* cubic Ge(SeO$_3$)$_2$ in No. 205, F incorporated on the O sublattice (F$_{O}$), growth conditions giving the lowest defect formation energy: ML-r2SCAN with HSE06 band edges (remark: further charges may be stable) formation energy at the VBM for charge state -1 5.31 eV
* tetragonal BeGa$_2$GeN$_4$ in No. 121, C incorporated on the N sublattice (C$_{N}$), growth conditions giving the lowest defect formation energy: ML-r2SCAN with HSE06 band edges (remark: further charges may be stable) formation energy at the VBM for charge state -1 4.27 eV
* monoclinic La$_2$SrTiO$_6$ in No. 14, O vacancy (V$_{O}$), growth conditions giving the lowest defect formation energy: ML-r2SCAN with HSE06 band edges (remark: further charges may be stable) formation energy at the VBM for charge state -1 5.75 eV
* orthorhombic Sr$_2$GeO$_4$ in No. 33, Ag incorporated on the Sr sublattice (Ag$_{Sr}$), growth conditions giving the lowest defect formation energy: ML-r2SCAN with HSE06 band edges (remark: further charges may be stable) formation energy at the VBM for charge state -1 3.47 eV
* monoclinic NdCuBi$_6$Se$_{11}$ in No. 14, antisite Se on the Bi sublattice (Se$_{Bi}$), growth conditions giving the lowest defect formation energy: ML-r2SCAN+rVV10 with HSE06 band edges (remark: further charges may be stable) formation energy at the VBM for charge state -1 1.62 eV
* double perovskite Ca$_3$TeO$_6$, La incorporated on the Ca sublattice (La$_{Ca}$), growth conditions giving the lowest defect formation energy: ML-r2SCAN with HSE06 band edges (remark: further charges may be stable) formation energy at the VBM for charge state -1 6.17 eV
* orthorhombic LaSi$_2$P$_6$ in No. 36, interstitial H (H$_{i}$), growth conditions giving the lowest defect formation energy: ML-r2SCAN with HSE06 band edges (remark: further charges may be stable) formation energy at the VBM for charge state -1 2.57 eV
* NaP in P212121, S on P's site, in the growth that favours it most: ML-r2SCAN with HSE06 band edges (remark: further charges may be stable) formation energy at the VBM for charge state -1 3.06 eV